formula; functional; remark; CBO (LaSc0.5Lu0.5O3 relative to SrHfO3) [eV]
SrHfO3/LaSc0.5Lu0.5O3 on LaSc0.5Lu0.5O3(001); an ML model of a dielectric-dependent hybrid + SOC; this method failed a lab check; 0.7